Rough figures, taken from calculations and perturbed at random

Q: What does approximate HSE06 give for germanium substituting for aluminum adjacent to zirconium substituting for aluminum in α-Al<sub>2</sub>O<sub>3</sub>?
A: The binding energy of the complex (positive means attraction) for Fermi energy at the valence band edge is -0.22 eV.

Q: What does approximate r2SCAN give for arsenic hopping between interstitial positions in polar orthorhombic HfO<sub>2</sub> (+5 charge state)?
A: The E<sub>mig</sub> along [0 0 1] is 2.3 eV.